Estimates for ideal, clean interfaces

When the cubic ScB₁₂ (110)/cubic TiC (100) interface is calculated with ML-predicted r2SCAN+rVV10, the work of separation W_sep is 3.71 J m-2.

When the cubic HfN (100)/cubic TiIr₃ (110) interface is calculated with ML-predicted r2SCAN+rVV10, the work of separation W_sep is 3.71 J m-2.

When the cubic ScAl₃ (110)/orthorhombic InGaN₂ (100) [wurtzite (11-20)] interface is calculated with ML-predicted r2SCAN+rVV10 (remark: this method failed a lab check: work of separation), the work of separation W_sep is 2.41 J m-2.

When the orthorhombic Ir₃Si₄ (100)/trigonal Ni₂In₃ (0001) interface is calculated with ML-predicted r2SCAN+rVV10, the work of separation W_sep is 2.53 J m-2.

When the trigonal TiS₂ (0001)/orthorhombic Ca₂Ge (001) interface is calculated with ML-predicted r2SCAN+rVV10, the work of separation W_sep is 1.39 J m-2.

We ran ML-predicted r2SCAN+rVV10 on the cubic MgPd (100)/orthorhombic Zr₃AlN (010) interface and found that its work of separation W_sep is 4.18 J m-2.

We ran ML-predicted r2SCAN+rVV10 on the cubic Co₂MnSi (110)/tetragonal Si₃Ge (112) [diamond structure (110)] interface (remark: this method failed a lab check: work of separation) and found that its work of separation W_sep is 3.32 J m-2.

We ran ML-predicted r2SCAN+rVV10 on the body-centered tetragonal In (110)/orthorhombic CaTiO₃ (010) interface (remark: this method failed a lab check: work of separation) and found that its work of separation W_sep is 0.66 J m-2.